# Estimates from a network trained on simulations for real and hypothetical materials (not simulated directly)

Within ML-r2SCAN+rVV10 with HSE06 band edges, the Hf5Te4(110) [I4/m]/Ba2OTe(001) [P4/nmm] interface (remark: this method failed a lab check) is found to have a Schottky barrier height for electrons of 0.52 eV.
Within ML-r2SCAN+rVV10 with HSE06 band edges, the CuAl2(101) [I4/mcm]/InTaO4(010) [P2/c] interface (remark: this method failed a lab check) is found to have a Schottky barrier height for electrons of 0.98 eV.
the TaSi2(10-11) [P6422]/Ba4As2O(101) [I4/mmm] interface, coincidence cell 2 was studied in ML-r2SCAN+rVV10 with HSE06 band edges (remark: this method failed a lab check), where its Schottky barrier height for electrons equals 0.21 eV.
the Ta2B(001) [I4/mcm]/Ba3P2O8(0001) [R-3m] interface was studied in ML-r2SCAN+rVV10 with HSE06 band edges (remark: this method failed a lab check), where its Schottky barrier height for electrons equals 2.45 eV.
the WN(10-10) [P-6m2]/RuIn3(100) [P42/mnm] interface was studied in ML-r2SCAN+rVV10 with HSE06 band edges (remark: this method failed a lab check), where its Schottky barrier height for electrons equals 0.20 eV.
the Ni2In3(10-10) [P-3m1]/MgSiAs2(101) [I-42d] interface, coincidence cell 2 was studied in ML-r2SCAN+rVV10 with HSE06 band edges (remark: this method failed a lab check), where its Schottky barrier height for electrons equals 0.92 eV.
Within ML-r2SCAN+rVV10 with HSE06 band edges, the Ag(100) [Fm-3m]/SnO2(100) [P42/mnm] interface (remark: this method failed a lab check) is found to have a Schottky barrier height for electrons of -0.38 eV.
the Co2FeAl(110) [Fm-3m]/BeTe(100) [F-43m] interface was studied in ML-r2SCAN+rVV10 with HSE06 band edges (remark: this method failed a lab check), where its Schottky barrier height for electrons equals 1.94 eV.
the Au(100) [Fm-3m]/GdTaO4(11-1) [P2/c] interface was studied in ML-r2SCAN+rVV10 with HSE06 band edges (remark: this method failed a lab check; 4f levels left out), where its Schottky barrier height for electrons equals 2.22 eV.
the VH2(111) [Fm-3m]/CdS(10-10) [P63mc] interface was studied in ML-r2SCAN+rVV10 with HSE06 band edges (remark: this method failed a lab check), where its Schottky barrier height for electrons equals 0.36 eV.
the Co(111) [Fm-3m]/SiO2(100) [P41212] interface was studied in ML-r2SCAN+rVV10 with HSE06 band edges (remark: this method failed a lab check), where its Schottky barrier height for electrons equals 3.54 eV.
Im-3m Mo(110) on P2/c NiWO4(010) was studied in ML-r2SCAN+rVV10 with HSE06 band edges (remark: this method failed a lab check), where its Schottky barrier height for electrons equals 0.53 eV.
I4/mmm In(001) on F-43m SiC(100) was studied in ML-r2SCAN+rVV10 with HSE06 band edges (remark: this method failed a lab check), where its Schottky barrier height for electrons equals 0.50 eV.
Within ML-r2SCAN+rVV10 with HSE06 band edges, Pm-3m ZrIr3(110) on P-4m2 AlInAs2(100) [zincblende (110)] (remark: this method failed a lab check) is found to have a Schottky barrier height for electrons of 0.64 eV.
Within ML-r2SCAN+rVV10 with HSE06 band edges, the Fe2B(101) [I4/mcm]/Mg3Nb6O11(01-12) [P-3m1] interface (remark: this method failed a lab check) is found to have a Schottky barrier height for electrons of 0.58 eV.
Fm-3m Pt(111) on I-42d SiO2(001) was studied in ML-r2SCAN+rVV10 with HSE06 band edges (remark: this method failed a lab check), where its Schottky barrier height for electrons equals 4.19 eV.
Within ML-r2SCAN+rVV10 with HSE06 band edges, the FePd(100) [P4/mmm]/Sb2Te2Se(0001) [R-3m] interface (remark: this method failed a lab check) is found to have a Schottky barrier height for electrons of -0.27 eV.
Within ML-r2SCAN+rVV10 with HSE06 band edges, Pm-3m PrB6(111) on I41/amd TiSe2(112) (remark: this method failed a lab check; 4f levels left out) is found to have a Schottky barrier height for electrons of 0.22 eV.
R-3m HgIn(01-12) on Pm-3m KZnF3(110) was studied in ML-r2SCAN+rVV10 with HSE06 band edges (remark: this method failed a lab check), where its Schottky barrier height for electrons equals 1.47 eV.
Within ML-r2SCAN+rVV10 with HSE06 band edges, P-3m1 Sb2Te(0001) on P21/m HfS3(001) (remark: this method failed a lab check) is found to have a Schottky barrier height for electrons of 0.17 eV.
the LaTe(100) [Fm-3m]/AlGa3N4(010) [Cm] [wurtzite (11-20)] interface was studied in ML-r2SCAN+rVV10 with HSE06 band edges (remark: this method failed a lab check), where its Schottky barrier height for electrons equals 1.11 eV.
Pm-3m LaPb3(100) on P63/mmc LiO(0001) was studied in ML-r2SCAN+rVV10 with HSE06 band edges (remark: this method failed a lab check), where its Schottky barrier height for electrons equals 2.24 eV.
the Pt(111) [Fm-3m]/BaNiF6(11-20) [R-3m] interface was studied in ML-r2SCAN+rVV10 with HSE06 band edges (remark: this method failed a lab check), where its Schottky barrier height for electrons equals 0.52 eV.
the Ti3Al(10-10) [P63/mmc]/Gd2O3(110) [Ia-3] interface was studied in ML-r2SCAN+rVV10 with HSE06 band edges (remark: this method failed a lab check; 4f levels left out), where its Schottky barrier height for electrons equals 0.99 eV.